Surrogate-model predictions

Within surrogate HSE, In on Hf's site next to Re on Hf's site in monoclinic HfO2 (space group P21/c) (remark: shallow levels aren't counted) is found to have a donor level (0/+) above Ev of 2.82 eV.